Estimated by a model fitted to DFT

| formula | theory | remark | work of separation [J/m²] |
|---|---|---|---|
| V6Si5 (110) grown on Si2N2O (010) | ML-estimated r2SCAN+rVV10 | this method failed a lab check: work of separation | 2.22 |
| Fm-3m TiC(100) on P42/ncm AuBr(001) | ML-estimated r2SCAN+rVV10 | this method failed a lab check: work of separation | 0.36 |
| PbF2 (111) grown on Nb2O5 (111) | ML-estimated r2SCAN+rVV10 | - | 1.06 |
| Bi (0001) coating on CaTiO3 (001) (orthorhombic perovskite type) | ML-estimated r2SCAN+rVV10 | this method failed a lab check: a work of adhesion's change between two substrates | 0.35 |
| Co2MnGe (110) grown on Hf2S (10-10) | ML-estimated r2SCAN+rVV10 | - | 2.76 |
| CuAu (001) grown on Gd2BiO2 (101) | ML-estimated r2SCAN+rVV10 | - | 1.63 |
| R-3m PdCoO2(01-15) on Ibam Ba2ZnSb2(010) | ML-estimated r2SCAN+rVV10 | this method failed a lab check: work of separation | 1.89 |
| Cu (110) grown on MoC (10-11) | ML-estimated r2SCAN+rVV10 | - | 3.11 |
| CoSi2 (111) grown on GaP (110) | ML-estimated r2SCAN+rVV10 | this method failed a lab check: work of separation | 1.45 |
| Y3Ge5 (001) grown on cubic ZnS (110) | ML-estimated r2SCAN+rVV10 | this method failed a lab check: work of separation | 0.77 |
| NbPd3 (001) grown on La2O2Se (01-11) | ML-estimated r2SCAN+rVV10 | this method failed a lab check: work of separation | 2.08 |
| PdTe (0001) grown on PdAs2 (111) | ML-estimated r2SCAN+rVV10 | - | 2.23 |